Machine-learning estimates, not calculations

ML-predicted r2SCAN+rVV10 gives I41md NbP(001) on Fm-3m TbTe(100) a work of separation of 2.09 J/m2. ML-predicted r2SCAN+rVV10 gives a R3m KBrO3(11-20)/R-3m Sb2Te3(0001) stack a work of separation of 0.25 J/m2. ML-predicted r2SCAN+rVV10 gives P63/m Nb3S4(10-10) on I41md TaAs(001) a work of separation of 2.55 J/m2. ML-predicted r2SCAN+rVV10 predicts that a P4_2/mnm CrO2(100)/P4_12_12 MgAs4(101) stack (remark: this method failed a lab check: work of separation) has a work of separation of 1.04 J/m2. ML-predicted r2SCAN+rVV10 predicts that a P4_2/mnm Ti2N(111)/Fm-3m Pb(111) stack has a work of separation of 2.22 J/m2. ML-predicted r2SCAN+rVV10 predicts that a Pm-3m LiTl(110)/P6_3/mmc Tb(10-11) stack has a work of separation of 1.97 J/m2. ML-predicted r2SCAN+rVV10 gives an I4/mmm In(110)/P-3m1 CaMg2Sb2(0001) stack (remark: this method failed a lab check: work of separation) a work of separation of 0.68 J/m2. ML-predicted r2SCAN+rVV10 gives a P6_3/mmc NiAs(10-11)/F-43m AlSb(110) stack (remark: this method failed a lab check: work of separation) a work of separation of 1.34 J/m2. ML-predicted r2SCAN+rVV10 predicts that P63/mmc Zr(0001) on P42/mnm ZnF2(101) (remark: this method failed a lab check: work of separation) has a work of separation of 2.88 J/m2. ML-predicted r2SCAN+rVV10 predicts that a Pm-3m RbCaF3(100)/P6_3mc CdS(11-20) stack has a work of separation of 0.44 J/m2. ML-predicted r2SCAN+rVV10 gives a P6/mmm NbB2(10-11)/P-3m1 BaMg2P2(0001) stack (remark: this method failed a lab check: work of separation) a work of separation of 1.31 J/m2. ML-predicted r2SCAN+rVV10 gives a P-6m2 MoP(0001)/P6_3mc CdS(0001)B stack (remark: this method failed a lab check: work of separation) a work of separation of 3.14 J/m2. ML-predicted r2SCAN+rVV10 predicts that a Cmcm YGe3(010)/Pm-3m AuZn(111) stack has a work of separation of 2.83 J/m2. ML-predicted r2SCAN+rVV10 gives an I-4 Ni3P(100)/Fd-3m Ti2C(100) stack a work of separation of 4 J/m2. ML-predicted r2SCAN+rVV10 predicts that an Im-3m Ta(100)/Fm-3m SrSe(100) stack (remark: this method failed a lab check: work of separation) has a work of separation of 0.98 J/m2. ML-predicted r2SCAN+rVV10 predicts that R-3c Ga2O3(01-12) on P2/c GdTaO4(001) has a work of separation of 2.27 J/m2. ML-predicted r2SCAN+rVV10 gives a P6_3/mmc Pt2B(0001)/I4/mmm MoSi2(110) stack a work of separation of 3.93 J/m2. ML-predicted r2SCAN+rVV10 predicts that Pb(001) bonded to PdSi(111) (MnP structure) (remark: this method has passed no lab check, and failed one on pairs that react) has a work of separation of 1.4 J/m2. ML-predicted r2SCAN+rVV10 gives a Cmce P(010)/Pm-3m PbTiO3(110) stack a work of separation of 0.35 J/m2. ML-predicted r2SCAN+rVV10 predicts that Fm-3m Cu(111) on Fd-3m Si(110) (remark: this method failed a lab check: work of separation) has a work of separation of 2.88 J/m2. ML-predicted r2SCAN+rVV10 gives a Fm-3m Ir(100)/I4_1/a CaWO4(001) stack (remark: this method failed a lab check: work of separation) a work of separation of 1.07 J/m2. ML-predicted r2SCAN+rVV10 predicts that a Cmmm Nb5B6(010)/P6_422 TaSi2(10-10) stack has a work of separation of 4.41 J/m2. ML-predicted r2SCAN+rVV10 gives a P4/mmm TiAl(110)/Pm-3m NbIr3(100) stack a work of separation of 6.55 J/m2. ML-predicted r2SCAN+rVV10 gives an I4_1/amd WB(112)/Cmce KO(111) stack (remark: this method failed a lab check: work of separation) a work of separation of 0.6 J/m2. ML-predicted r2SCAN+rVV10 gives a P6/mmm YCu5(11-21)/P6/mmm ScB2(0001) stack a work of separation of 4.56 J/m2. ML-predicted r2SCAN+rVV10 gives I4/mcm Fe2B(101) on P-3m1 La2O2Se(01-11) (remark: this method failed a lab check: work of separation) a work of separation of 1.62 J/m2. ML-predicted r2SCAN+rVV10 predicts that an Im-3m W(110)/R-3m CuCrO2(1-102) stack (remark: this method failed a lab check: work of separation) has a work of separation of 2.3 J/m2. ML-predicted r2SCAN+rVV10 predicts that P63/mmc Cd(0001) on F-43m SiC(110) (remark: this method failed a lab check: work of separation) has a work of separation of 1.35 J/m2. ML-predicted r2SCAN+rVV10 predicts that a Fd-3m La2Sn2O7(100)/I4_1/amd TiO2(112) stack has a work of separation of 1.46 J/m2. ML-predicted r2SCAN+rVV10 predicts that a P6_3/mmc Tc(10-11)/Pm-3m TbMg(110) stack has a work of separation of 3.37 J/m2. ML-predicted r2SCAN+rVV10 gives a Pm-3m Pd3Sn(100)/Fm-3m Ir(111) stack a work of separation of 4.14 J/m2. ML-predicted r2SCAN+rVV10 gives a F-43m InP(110)/Pnma Sr3GeO(100) stack a work of separation of 1.22 J/m2.